Surrogate-model predictions

ML-estimated HSE06 gives Al on Y's site next to B on Y's site in cubic Y2O3 (Ia-3) (remark: shallow levels aren't counted) a transition level above valence band (+1/0) of 1.2 eV.
ML-predicted HSE06 gives the Sb_Sc–Al_Sc pair in bixbyite scandium oxide a binding energy (positive if they attract) (Al_Sc(0) + Sb_Sc(+2) → Al_Sc–Sb_Sc(+2)) of 0.26 eV.